Y4Si2O7S3 (space group I4_1/amd, No. 141), Br_i defect, under the most favorable growth conditions for the defect
functional: ML-r2SCAN with HSE06 band edges
remark: further charges may be stable
formation energy (EF = Eg/2): 4.2 eV

Rb3InBi2 (space group Ibam, No. 72), V_In defect, under the most favorable growth conditions for the defect
functional: ML-r2SCAN+rVV10 with HSE06 band edges
remark: further charges may be stable
formation energy (EF = Eg/2): 1.2 eV